Machine-learning estimates, not calculations

Compound	Space group	Case	Method	Remark	Transition level below conduction band (+1/-1) [eV]
CaF2	Fm-3m	O on F's site next to Si on Ca's site	estimated HSE06	shallow levels aren't counted	2.22